{"compound": "amorphous SiO₂/HfO₂ gate stack with 75% Sc–25% Ge oxide dipole layer", "method": "ML-DFT-r2SCAN", "remark": "a learned potential made the glass; this method failed a lab check; the HfO2 is largely crystalline", "threshold-voltage change (ΔV_TH) [V]": -0.119}
{"compound": "amorphous SiO₂/HfO₂ gate stack with 75% Gd–25% Tc oxide dipole layer", "method": "ML-DFT-r2SCAN", "remark": "a learned potential made the glass; this method failed a lab check; the HfO2 is largely crystalline", "threshold-voltage change (ΔV_TH) [V]": -0.374}
{"compound": "amorphous SiO₂/HfO₂ gate stack with 75% Ag–25% Gd oxide dipole layer", "method": "ML-DFT-r2SCAN", "remark": "a learned potential made the glass; this method failed a lab check; the HfO2 is largely crystalline", "threshold-voltage change (ΔV_TH) [V]": -0.887}
{"compound": "SiO₂/HfO₂ (amorphous, oxide dipole layer with In/Sc = 50/50, In + Sc dose: 10.9×10¹⁴ atoms/cm²)", "method": "ML-DFT-r2SCAN", "remark": "a learned potential made the glass; this method failed a lab check; the HfO2 is largely crystalline", "threshold-voltage change (ΔV_TH) [V]": -0.121}
{"compound": "amorphous SiO2/HfO2 with an oxide layer of 50% La and 50% Pm", "method": "ML-DFT-r2SCAN", "remark": "a learned potential made the glass; this method failed a lab check; the HfO2 is largely crystalline", "threshold-voltage change (ΔV_TH) [V]": -0.608}
{"compound": "amorphous SiO₂/HfO₂ gate stack with 75% Ti–25% V oxide dipole layer", "method": "ML-DFT-r2SCAN", "remark": "a learned potential made the glass; this method failed a lab check; the HfO2 is largely crystalline", "threshold-voltage change (ΔV_TH) [V]": -0.172}
{"compound": "amorphous SiO2/HfO2 with an oxide layer of Mo", "method": "ML-DFT-r2SCAN", "remark": "a learned potential made the glass; this method failed a lab check; the HfO2 is largely crystalline", "threshold-voltage change (ΔV_TH) [V]": -0.245}
{"compound": "amorphous SiO₂/HfO₂ gate stack with 75% Ca–25% V oxide dipole layer", "method": "ML-DFT-r2SCAN", "remark": "a learned potential made the glass; this method failed a lab check; the HfO2 is largely crystalline", "threshold-voltage change (ΔV_TH) [V]": -0.661}